# Output of a DFT surrogate for real and hypothetical materials

crystal	functional	remark	work of interfacial separation per unit area [J m-2]
Fe(110) on a molybdenum disilicide-structured WSi<sub>2</sub>(001) substrate	ML-r2SCAN+rVV10	this method failed a lab check	4.29
Ag(001) on LiTaO3(11−20) (lithium niobate structure)	ML-r2SCAN+rVV10	this method failed a lab check	0.73
Rh(111) on a TiSi<sub>2</sub>(010) (C54 type) substrate	ML-r2SCAN+rVV10	this method failed a lab check	4.85
Ru(0001) on a TiSi-ended Mn5Si3-structured Ti<sub>5</sub>Si<sub>3</sub>(10−11) substrate	ML-r2SCAN+rVV10	this method failed a lab check	4.56